Estimated by a model fitted to DFT

monoclinic HfO2, W on interstitial sites with charge +6
functional: ML-predicted r2SCAN
migration barrier: 2.44 eV

ZnS, interstitial Ga in the +1 charge state, zinc-blende
functional: ML-estimated r2SCAN
migration barrier: 1.01 eV

WSe2, interstitially diffusing Hf [0], bulk 2H
functional: ML-estimated r2SCAN
long-range migration barrier: 1.62 eV

ZrSiO4, As_i in charge state +5, zircon-type
functional: ML-HSE06
diffusion barrier: 1.46 eV

fluorite-type NiSi2, Cl substituting Ni and migrating via a Ni vacancy
functional: estimated r2SCAN
migration barrier: 2.89 eV

SiC (P63mc), Bi_C–V_C pair, q = 0, 4H
functional: surrogate r2SCAN
migration barrier: 5.33 eV

Sc2O3 (Ia-3), interstitially diffusing Cu carrying total charge +1, bixbyite
functional: ML-estimated r2SCAN
migration barrier: 0.83 eV

GaN (P63mc), Ta migration by the vacancy mechanism, wurtzite, on Ga's site, paired with a vacancy of Ga, charge -4
functional: surrogate r2SCAN
migration barrier: 2.34 eV

zinc-blende BAs, vacancy-mediated Be_B (V_B partner) [+2]
functional: ML-estimated HSE06
migration barrier: 3.17 eV

C (Fd-3m), vacancy-mediated arsenic diffusion, diamond-cubic, on C's site, paired with a vacancy of C, charge +2
functional: ML-predicted r2SCAN
long-range migration barrier: 8.19 eV

ZnSe (F-43m), Zn-site Ti with an adjacent Zn vacancy with charge -2, zinc-blende
functional: surrogate r2SCAN
kinetic barrier to long-range diffusion: 1.5 eV

HfZrO4 (Pc), Ag migration by the interstitial mechanism, ordered ferroelectric, charge 0
functional: ML-estimated r2SCAN
rate-limiting migration barrier: 1.2 eV